Surrogate-model predictions

Fm-3m CoSi2(110) on P63/mmc GaS(0001) | ML-predicted r2SCAN+rVV10 (remark: this method failed a lab check: work of separation) | ideal work of separation 0.4 J/m2
CuZn (110) coating on yttrium orthoaluminate (100) | ML-predicted r2SCAN+rVV10 (remark: this method failed a lab check: a work of adhesion's change between two substrates) | ideal work of separation 1.1 J/m2
R-3m PdCoO2(01-12) on Fm-3m PmPo(100) | ML-predicted r2SCAN+rVV10 | ideal work of separation 2.1 J/m2
cubic SrPd2 (100) on top of hexagonal terbium (10-10) | ML-predicted r2SCAN+rVV10 | ideal work of separation 3 J/m2
cubic Pd16S7 (110) on top of cubic Laves phase YRh2 (110) | ML-predicted r2SCAN+rVV10 | ideal work of separation 3.4 J/m2
cubic NiMnSb (100) on top of monoclinic Ag2SiS3 (001) | ML-predicted r2SCAN+rVV10 (remark: this method failed a lab check: work of separation) | ideal work of separation 1.5 J/m2
cubic BaMoO3 (110) on top of cubic Sc3InN (100) | ML-predicted r2SCAN+rVV10 | ideal work of separation 2.2 J/m2
γ-Ni (111) on top of hexagonal Nb4AlC3 (0001) | ML-predicted r2SCAN+rVV10 | ideal work of separation 5.1 J/m2